orthorhombic MnZn23Ra8O32 (Pmmm); ML-PBE0; estimated electronic band gap 2.7 eV
Mg3Ag6Sn2GeS12 (Amm2); ML-r²SCAN+rVV10 (remark: without LO-TO splitting); ω_max(Γ) 403 cm⁻¹
tetragonal Ga2SeS2 (I4_1md), (110) surface, from the bulk band edges; ML-HSE; ionisation energy 6.4 eV
monoclinic Y3Ac3Se5S (C2/m); ML-r²SCAN; E_f -2.1 eV atom⁻¹
orthorhombic GaLa2Se (Cmcm), Se/La site exchange, charge: 0; ML-r²SCAN+rVV10; ΔE for site exchange of a nearby atom pair 5.6 eV
glassy Ca0.35B0.32Hf0.21Si0.12O1.49; ML-r²SCAN (remark: a learned potential made the glass); static dielectric constant ε_0 10
tetragonal Ca2BaN2 (I4/mcm), (001) surface; ML-r²SCAN; ionisation energy 1.7 eV
tetragonal Be6Zr5Si4Ge3N20 (I-42m), N vacancy; ML-r²SCAN with HSE06 band edges (remark: further charges may be stable); acceptor ionization energy (0/−) 3.1 eV